# Learned estimates of DFT results for real and hypothetical materials (not simulated directly)

Calculations on RbYV2O7 (P21/c) with ML-r2SCAN+SOC yield a spin-splitting parameter α of the conduction band of 0.000 eV Å.
With ML-r2SCAN meta-GGA, we obtain for TaIr2Pd (P4/mmm) a spin polarisation at the Fermi level of 0 %.
Calculations on O2SZn3 (Cc, monoclinic) with ML-r2SCAN meta-GGA yield a vibrational Helmholtz energy A_vib at 200 K of 37 meV/atom.
With ML-r2SCAN+SOC, we obtain for As2O7Sr2 (C2/m, monoclinic) a r2SCAN-calculated gap including spin-orbit effects of 4.3 eV.